Calculated results with some random noise added

Calculations on an Al_Hf-Ta_Hf pair in monoclinic hafnium dioxide [No. 14] with approximate DFT-HSE06 (remark: the host may rearrange around Al_Hf–Ta_Hf(+2); the host may rearrange around Al_Hf(+1)) yield an E_b for (Al_Hf–Ta_Hf)⁺² formed from Al_Hf⁺¹ + Ta_Hf⁺¹ (positive = bound) of -0.31 eV.
Calculations on a Ge_Si-Cᵢ pair in Si (silicon) with approximate DFT-HSE06 yield an E_b for (Ge_Si–Cᵢ)⁰ formed from Ge_Si⁰ + Cᵢ⁰ (positive = bound) of -0.18 eV.
Calculations on Mg on C's site next to a vacancy of C in C [Fd-3m] with approximate DFT-HSE06 yield an E_b for neutral pair from neutral constituents (positive = bound) of 9.13 eV.
With approximate DFT-HSE06, we obtain for a La_Zr-V_O pair in monoclinic ordered Hf₀.₅Zr₀.₅O₂ [No. 7] (chemically ordered alloy) an E_b for (La_Zr–V_O)⁻³ formed from La_Zr⁻¹ + V_O⁻² (positive = bound) of 0.17 eV.